| formula | symmetry | system | method | lattice thermal conductivity in 100 nm grains [W/(m K)] |
|---|---|---|---|---|
| SnCuTb3Se7 | P6_3 | for T = 300 K | ML-r2SCAN | 0.61 |
| K2IrC3O9 | P63/m | at 300 K | ML-r2SCAN | 1.10 |
| Ca2ZnF6 | I4/mmm | for T = 300 K | ML-r2SCAN | 2.47 |
| Ni6OF11 | Cm | for T = 300 K | ML-r²SCAN+U | 4.9 |
| InMg2AlO6 | R3 | for T = 300 K | ML-r2SCAN | 5.6 |
| Ta7Mn14NiO33 | P4mm | at 300 K | ML-r²SCAN+U | 3.10 |
| BaSrCd4P4 | P1 | at 300 K | ML-r2SCAN | 1.19 |
| Bi6Tl3NaCl4O14 | P4/mmm | for T = 300 K | ML-r2SCAN | 1.02 |
| Y4Er2Cd3S12 | I4mm | at 300 K | ML-r²SCAN+rVV10 | 1.70 |
| Sr2PdO4 | Imma | at 300 K | ML-r2SCAN | 5.2 |
| BiNiIO6 | P-1 | at 300 K | ML-r2SCAN | 2.89 |
| Rh2MgCaO5 | P6_3/mmc | for T = 300 K | ML-r2SCAN | 12.5 |